Within ML-r²SCAN with hybrid band edges, the amorphous Er2Ca2O5/4H-SiC interface (remark: a learned potential made the glass; this method failed a lab check; 4f levels left out) is found to have an electron barrier of -0.39 eV.
Within ML-r²SCAN with hybrid band edges, the amorphous Nb0.5Hf0.5O1.64N0.41/GaN interface (remark: a learned potential made the glass; this method failed a lab check) is found to have an electron barrier of 0.49 eV.
Within ML-r²SCAN with hybrid band edges, amorphous P0.6Ga0.4O0.91N0.39 on InP (remark: a learned potential made the glass; this method failed a lab check) is found to have an electron barrier of 3.11 eV.
Within ML-r²SCAN with hybrid band edges, the amorphous Sc0.9Hf0.1O1.55/single-layer WS2 interface (remark: a learned potential made the glass; this method failed a lab check) is found to have an electron barrier of 2.33 eV.
amorphous Ti0.9Zr0.1O2 on Si3Ge was studied in ML-r²SCAN with hybrid band edges (remark: a learned potential made the glass; this method failed a lab check), where its electron barrier equals 0.33 eV.
Within ML-r²SCAN with hybrid band edges, the amorphous Sr0.8Ta0.2O1.11P0.12/Si interface (remark: a learned potential made the glass; this method failed a lab check) is found to have an electron barrier of 1.21 eV.
Within ML-r²SCAN with hybrid band edges, the amorphous Lu0.9Er0.1O1.5/InP interface (remark: a learned potential made the glass; this method failed a lab check; 4f levels left out) is found to have an electron barrier of 2.30 eV.
the amorphous Al0.9Nb0.1O1.6/Si interface was studied in ML-r²SCAN with hybrid band edges (remark: a learned potential made the glass; this method failed a lab check), where its electron barrier equals 1.20 eV.
the amorphous Hf0.6Ga0.4O1.8/Ga2AsSb interface was studied in ML-r²SCAN with hybrid band edges (remark: a learned potential made the glass; this method failed a lab check), where its electron barrier equals 1.92 eV.
the amorphous Ti0.6Ga0.4Te1.1N0.47/single-layer MoSe2 interface was studied in ML-r²SCAN with hybrid band edges (remark: a learned potential made the glass; this method failed a lab check), where its electron barrier equals 0.78 eV.
Within ML-r²SCAN with hybrid band edges, amorphous Al0.5Hf0.5O1.07N0.46 on GaN (remark: a learned potential made the glass; this method failed a lab check) is found to have an electron barrier of 1.51 eV.
Within ML-r²SCAN with hybrid band edges, the amorphous Zn0.6Si0.4O1.4/GaN interface (remark: a learned potential made the glass; this method failed a lab check) is found to have an electron barrier of 1.45 eV.
the amorphous Si0.8Tb0.2O1.9/Si interface was studied in ML-r²SCAN with hybrid band edges (remark: a learned potential made the glass; this method failed a lab check; 4f levels left out), where its electron barrier equals 2.56 eV.
the amorphous Al0.8Pr0.2O0.33N0.78/GaN interface was studied in ML-r²SCAN with hybrid band edges (remark: a learned potential made the glass; this method failed a lab check; 4f levels left out), where its electron barrier equals 1.13 eV.
Within ML-r²SCAN with hybrid band edges, the amorphous Ga2Ti2O7/Ge interface (remark: a learned potential made the glass; this method failed a lab check) is found to have an electron barrier of 1.39 eV.
the amorphous TmNdO3/Si interface was studied in ML-r²SCAN with hybrid band edges (remark: a learned potential made the glass; this method failed a lab check; 4f levels left out), where its electron barrier equals 1.67 eV.